Estimates, from a fitted model

# ML-estimated thermal conductivity [W/(cm K)]
PbSnSe2 (lead tin selenide): 0.0095
AlK4NF12: 0.0104
CrTe3P: 0.0183
Sc1.2Yb0.8Si2Te7 (C2/m): 0.0088
Cs3P (cesium phosphide): 0.00492
PrFe4Mo12: 0.116
SiCd2: 0.074
Li2TiMoO6: 0.0284
NbCuBiO: 0.080
Ca2PBr: 0.0272
LiCo0.4Sn1.6S4: 0.0111
Sm-Sn-Rh compound SmSnRh: 0.084
hexagonal tellurium disulfide (P63/mmc): 0.0180
Cu0.88Ag0.05Tl0.05InTe2: 0.0223
RbAg2Br3 (rubidium silver bromide): 0.00239
Cs2Zn3Se4 (cesium zinc selenide): 0.0085
Zn0.336Ni0.504Be0.04Ba0.12S: 0.0145
Zr1.12Ir0.9604Rh0.0196Sb0.9 (zirconium iridium rhodium antimonide): 0.077
Sn2ZnWO6: 0.0293
orthorhombic BaAg2SnTe4 (barium silver tin telluride) (I222): 0.0050
SrNiSb (strontium nickel antimonide): 0.188
Tl2SiAg18O12: 0.0060
tetragonal KY0.83Eu0.17F4 (potassium yttrium europium fluoride) (I41/a): 0.0269
CdCr3Tl3TeSe6: 0.0061